Calculated results with some random noise added

| Formula | Symmetry | System | Functional | Remark | Result |
|---|---|---|---|---|---|
| wurtzite GaN | - | In substituting for Ga paired with In substituting for Ga | approximate HSE06 | - | binding energy for E_F pinned at the valence band's top 0.01 eV |
| 4H-SiC | - | interstitial C atom adjacent to the S_C substitutional defect | approximate HSE06 | S_C–C_i(-1) has rearranged away from the named sites | binding energy at E_F = the conduction band's bottom 1.8 eV |
| α-Al2O3 | - | Y at a site normally held by Al and Zr substituting for Al on neighbouring sites | approximate HSE06 | - | reaction energy gain for Y_Al(0) + Zr_Al(0) → Y_Al–Zr_Al(0) -0.12 eV |
| crystalline InGaZnO4, with Ga and Zn ordered in rows | - | Al_Zn-O_i pair | approximate HSE06 | - | binding energy (positive if they attract) (Fermi level at mid-gap) 0.18 eV |
| polar orthorhombic HfO2 | - | nearest-neighbour configuration of a single Al atom replacing Hf and the Mg_Hf substitutional defect | approximate HSE06 | the host may rearrange around Al_Hf–Mg_Hf(0); the host may rearrange around Al_Hf(+1); the host may rearrange around Mg_Hf(+1) | binding energy with the Fermi level at the host's own trapped hole's level 0.66 eV |
| monoclinic ZrO2 | P21/c | C substituting for O directly beside one Al atom in place of a host Zr atom | approximate HSE06 | the host may rearrange around C_O(+4) | binding energy for Al_Zr(-1) + C_O(+4) → Al_Zr–C_O(+3) 3.49 eV |